R-3c LaCuO₃(01-12)/P4₂/nmc HfO₂(100) / ML-r²SCAN+rVV10 with HSE06 band edges (remark: this method failed a lab check) / n-type barrier height 4.15 eV
MgS₁₋ₓTeₓ (x = 0.0625)/GaAs₁₋ₓSbₓ (x = 0.0625) heterojunction on a (001) Zn₀.₆₈₇₅Mg₀.₃₁₂₅Se substrate / ML-HSE06 + SOC (remark: this method failed a lab check) / hole barrier from MgS₀.₉₃₇₅Te₀.₀₆₂₅ into GaAs₀.₉₃₇₅Sb₀.₀₆₂₅ -1.91 eV
amorphous 38SiO₂–34ZnO–28MgO (mol%) / ML-r²SCAN+rVV10 (remark: a learned potential made the glass) / E_form -2.58 eV atom⁻¹
KNb(PO4)2 (C2/m) / ML-DFT-r2SCAN (remark: without LO-TO splitting) / ω_max(Γ) 1271 1/cm
In₀.₅Al₀.₄₃₇₅Ga₀.₀₆₂₅As/InₓGa₁₋ₓAs (x = 0.5625) heterojunction on a (001) InP substrate / ML-HSE06 + SOC (remark: this method failed a lab check) / electron barrier from In₀.₅Al₀.₄₃₇₅Ga₀.₀₆₂₅As into In₀.₅₆₂₅Ga₀.₄₃₇₅As -0.46 eV
ZrTiMoO₆ (Pc), neutral vacant oxygen site, O-rich / ML-r²SCAN+U / formation energy E_f 5.25 eV
amorphous Si48K31Ge21 oxide / ML-DFT-r2SCAN (remark: a learned potential made the glass) / ε_s 5.90
AlAs₁₋ₓPₓ (x = 0.0625)/AlAs heterojunction on a (110) InP substrate / ML-HSE06 + SOC (remark: this method failed a lab check) / hole barrier from AlAs₀.₉₃₇₅P₀.₀₆₂₅ into AlAs -0.01 eV
RbLiZnTe₂ (I-4m2), neutral vacant tellurium site, Te-rich / ML-r²SCAN+rVV10 / formation energy E_f 3.21 eV
ordered HgSe₀.₅S₀.₅ (P3m1), interstitial sulfur / ML-r²SCAN+rVV10 with HSE06 band edges (remark: further charges may be stable) / (0/1+) CTL above the VBM 0.17 eV
Ir(111) bonded to WO₃(001) / ML-r²SCAN+rVV10 with HSE06 band edges / n-type barrier height 0.31 eV
Fm-3m Rb₂S(111)/Pm-3m BaSnO₃(110) stack, coincidence cell 4 / ML-r²SCAN+rVV10 (remark: this method failed a lab check) / work of separation 0.39 J/m2